| crystal | symmetry | system | theory | remark | result |
|---|---|---|---|---|---|
| Ca₉Zr₃As₂S | P3̄m1 | - | ML-r²SCAN+rVV10 | - | bulk modulus 35.7 GPa |
| interface between Nb₃W and amorphous Al₂O₃ | - | - | ML-r2SCAN | a learned potential made the glass | unrelaxed work of separation 2.82 J m-2 |
| RbW3Se3 | P63/m | (21-30) surface | ML-r²SCAN+rVV10 | - | workfunction 3.28 eV |
| Au(001) in contact with LaGaO₃(100) | - | - | ML-r²SCAN+rVV10 with HSE06 band edges | - | n-SBH 2.49 eV |
| ZnSiO₃(110)/YPtSb(110) heterojunction | - | - | ML-r²SCAN+rVV10 with HSE06 band edges | - | valence band offset ΔEv (positive if lower in the substrate) -4.17 eV |
| B₂Be₂GeS₇ | P4̄2₁m | - | ML-HSE06 | - | electronic contribution to the dielectric constant 5.67 |
| CdGaSbS | Pca21 | - | ML-G0W0 with spin-orbit coupling | - | predicted E_gap 1.32 eV |
| CaSnS₂ | R3̄m | - | ML-r²SCAN+rVV10 | - | effective mass of a hole (m*h) 0.39 m_0 |
| Sc₃NbMo₃ | Amm2 | - | ML-r2SCAN | - | intraband plasma frequency 2.95 eV |
| amorphous 31.6Al₂O₃–43.4ZrO₂–17.1HfO₂–7.9SiO₂ (mol%) | - | - | ML-r²SCAN with HSE06's shift | a learned potential made the glass; this method failed a lab check | predicted band gap energy by the Tauc method 5.48 eV |
| Mg0.375Cd0.0625Zn0.5625O/In0.25Ga0.75N on GaN(0001) | - | - | ML-HSE06 + spin-orbit coupling | this method failed a lab check | conduction band offset ΔEc (positive if lower in the first layer) -0.65 eV |
| Ba8Te3RhI9O3 | Immm | (110) surface | ML-r2SCAN | - | IP 4.80 eV |
| amorphous 83HfO₂–17Lu₂O₃ (mol%) | - | - | ML-r2SCAN | a learned potential made the glass | static dielectric constant 17.9 |
| Be₄SnB₆ | Cmmm | Sn_Be–Be_Sn double antisite, charge: 0 | ML-r2SCAN | - | ΔE for site exchange of a nearby atom pair 2.25 eV |
| AlNi₂Ag₃ | Cmmm | (110) surface | ML-r2SCAN | - | workfunction 4.29 eV |
| Li3RuSi | P212121 | - | ML-r2SCAN | - | bulk modulus 62 GPa |
| CaTiAl2Pd6Rh2 | I4mm | - | ML-r2SCAN | - | intraband plasma frequency 3.44 eV |
| InAs₀.₁₂₅P₀.₈₇₅/Al₀.₉₃₇₅Ga₀.₀₆₂₅As₀.₆₈₇₅Sb₀.₃₁₂₅ heterojunction, (001) orientation, at the in-plane lattice constant of GaAs | - | - | ML-HSE06 + spin-orbit coupling | this method failed a lab check | conduction band offset ΔEc (positive if lower in the first layer) 0.35 eV |
| Gd₃Sc₃H₃CF₁₇ | C2 | - | ML-r2SCAN | - | effective mass of a hole (m*h) 25.4 m_0 |
| Sr₂AlSbO₅ | P4/nmm | - | ML-r2SCAN | - | formation enthalpy -2.72 eV atom⁻¹ |
| amorphous B₂₁S₄₄Se₃₅ | - | - | ML-r²SCAN+rVV10 | a learned potential made the glass | gravimetric density 2.83 g cm⁻³ |
| Th₃V₇Ni₄O₁₈ | Immm | - | ML-HSE06 | - | predicted E_gap 1.17 eV |
| SnNb₃(PO₄)₆ | R3 | - | ML-HSE06 | - | predicted E_gap 0.66 eV |
| Ag₂CdSiTeS₃ | Cm | - | ML-r2SCAN | - | optical dielectric constant calculated with r2SCAN 6.73 |
| Ti₂HfCN₂ | I4/mmm | - | ML-r2SCAN | - | formation enthalpy -1.68 eV atom⁻¹ |
| amorphous 85.2Ta₂O₅–14.8PbO (mol%) | - | - | ML-r²SCAN with HSE06's shift | a learned potential made the glass; this method failed a lab check | predicted band gap energy by the Tauc method 4.54 eV |
| BeMoSiO₆ | P1 | (11̄0) surface | ML-RPBE | - | ΔE_ads(CO) at the RPBE level -0.48 eV |
| KAlSi3CS6 | R3m | - | ML-r2SCAN | - | formation enthalpy -0.84 eV atom⁻¹ |
| Cd₅Ga₃Ag₁₀Pd₁₂ | P3̄1m | (0001) surface | ML-RPBE | - | Ead of Cl using RPBE -0.46 eV |
| Ti₂SnO₂ | Pnma | - | ML-r2SCAN | - | formation enthalpy -2.12 eV atom⁻¹ |
| Th3MoN6 | Cmc21 | - | ML-r2SCAN | - | shear modulus 58 GPa |
| Rb₅Gd₄Si₄O₁₆F | I4̄ | - | ML-HSE06 | - | electronic contribution to the dielectric constant 3.01 |